Surrogate-model predictions for materials that may not exist:

We ran ML-r²SCAN with HSE06 band edges on a N self-interstitial in CMgN2 in I-42d (remark: further charges may be stable) and found that its (0/−1) thermodynamic transition level above the valence band edge is 2.51 eV.
When the Cu_Hg + Hg_Cu antisite pair in Cu2HgNiSe3Te in I-42m (charge: 0) is calculated with ML-DFT-r2SCAN, the antisite pair formation energy (nearby sites) is 0.13 eV.
We ran ML-r²SCAN+rVV10 on melt-quenched amorphous MgO–SnO2–ZnO–In2O3 (44.6 mol% MgO, 30.1 mol% SnO2, 21.8 mol% ZnO, 3.6 mol% In2O3) (remark: a learned potential made the glass) and found that its modulus of elasticity is 123 GPa.
When GaN(110) [F-43m] on InGaO3(11-20) [P63/mmc] is calculated with ML-r²SCAN+rVV10 (remark: this method failed a lab check), the ideal work of separation is 1.99 J/m2.
When melt-quenched amorphous Si0.66La0.34O1.45N0.26 is calculated with an ML model of a learned potential, the specific mass is 3.97 g/cm3.
We ran ML-DFT-r2SCAN on gallium tantalum fluoride (GaTaF6) in Cmme and found that its estimated bandgap is 4.20 eV.
When rubidium rhodium fluoride (Rb2RhF6) in P-3m1 is calculated with ML-DFT-r2SCAN, the me* is 24.3 m_e.
When the AlP0.6875As0.3125–GaAs0.5P0.375Sb0.125 heterointerface grown on GaAs(001) is calculated with ML-HSE06 + SOC (remark: this method failed a lab check), the conduction band discontinuity ΔEc (positive if higher in GaAs0.5P0.375Sb0.125) is 0.41 eV.
When HIO6Sr2 in P1 is calculated with ML-DFT-HSE06, the clamped-ion dielectric permittivity ε(∞) is 3.02.
When a (100)-oriented surface of barium silver sulfide (BaAg2S2) in I41/amd is calculated with ML-DFT-r2SCAN, the valence band maximum below the vacuum level is 4.91 eV.
We ran ML-r²SCAN+rVV10 with HSE06 band edges on the SrS(100) [Fm-3m]/Er2O2S(0001) [P-3m1] heterointerface, fit 2 (remark: 4f levels left out) and found that its valence band discontinuity ΔEv (positive if higher in SrS) is 0.28 eV.
We ran ML-DFT-r2SCAN on B2NbO6Yb(21-31) in R-3 and found that its electron work function is 3.61 eV.
We ran ML-DFT-r2SCAN on HgRu(PO4)2 in R-3 and found that its hole mass is 4.7 m_e.
When an amorphous SiO2/HfO2 gate stack with 75% Ag–25% Lu oxide dipole layer is calculated with ML-DFT-r2SCAN (remark: a learned potential made the glass; this method failed a lab check; the HfO2 is largely crystalline), the Vth shift is -0.870 V.
When In at the Sn position in Rb2S2SeSn in C2/m is calculated with ML-DFT-HSE06 (remark: further charges may be stable), the (+1/0) thermodynamic transition level above the valence band edge is 0.70 eV.
When cesium europium oxide (CsEuO2) in P63/mmc is calculated with ML-DFT-r2SCAN, the lattice contribution to the thermal conductivity at room temperature (directional average, single isotope per element, r2SCAN + BTE) is 5.7 W/m-K.